Machine-learning estimates, not calculations

surrogate r2SCAN+rVV10 predicts that Bi2O2Te (112) covered by BAs (111)B has a work of interfacial separation of 1.84 J m-2. surrogate r2SCAN+rVV10 gives Na2Se (111) covered by Tm (0001) (remark: this method failed a lab check: work of separation) a work of interfacial separation of 0.62 J m-2. surrogate r2SCAN+rVV10 predicts that YScO3 (110) covered by Ba3P2O8 (0001) has a work of interfacial separation of 1.25 J m-2. surrogate r2SCAN+rVV10 predicts that RbTmO2 (0001) covered by GeS (100) has a work of interfacial separation of 0.3 J m-2.